Surrogate-model predictions

Ta5Si3(101) (I4/mcm) deposited on Pd2Si(11-21) (P-62m) was studied in surrogate r2SCAN+rVV10, where its work of separation equals 3.69 J m-2. Within surrogate r2SCAN+rVV10, a Ta(110) coating on baddeleyite-structured HfO2(111) (remark: this method failed a lab check: a work of adhesion's change between two substrates) is found to have a work of separation of 2.26 J m-2. Na2Se(111) (Fm-3m) deposited on LiTaO3(11-20) (R3c) was studied in surrogate r2SCAN+rVV10, where its work of separation equals 0.48 J m-2. Within surrogate r2SCAN+rVV10, Pbcn W2C(111) on P2/c ScTaO4(11-1) (remark: this method failed a lab check: work of separation) is found to have a work of separation of 2.54 J m-2. R-3m SrSn2As2(0001) on F-43m CdSe(110) was studied in surrogate r2SCAN+rVV10 (remark: this method failed a lab check: work of separation), where its work of separation equals 0.31 J m-2. Within surrogate r2SCAN+rVV10, R-3m Bi(01-12) on C2/c GdNbO4(010) (remark: this method failed a lab check: work of separation) is found to have a work of separation of 0.33 J m-2. a Pt(001) coating on HfSi2(111) was studied in surrogate r2SCAN+rVV10 (remark: this method has passed no lab check, and failed one on pairs that react), where its work of separation equals 4.69 J m-2. Within surrogate r2SCAN+rVV10, TiGa3(112) (I4/mmm) deposited on B6P(10-11) (R-3m) (remark: this method failed a lab check: work of separation) is found to have a work of separation of 2.89 J m-2. Within surrogate r2SCAN+rVV10, P63/mcm Y5Ge3(0001) on P-6m2 TaN(10-10) is found to have a work of separation of 1.92 J m-2. ZrSi2(001) (Cmcm) deposited on Ba3SnO(110) (Pm-3m) was studied in surrogate r2SCAN+rVV10, where its work of separation equals 1.21 J m-2. Pnnm Pd2B(110) on P63/mmc Ti(10-11) was studied in surrogate r2SCAN+rVV10, where its work of separation equals 4.01 J m-2. Within surrogate r2SCAN+rVV10, LuIr2(110) (Fd-3m) deposited on Hf5Te4(110) (I4/m) is found to have a work of separation of 2.58 J m-2.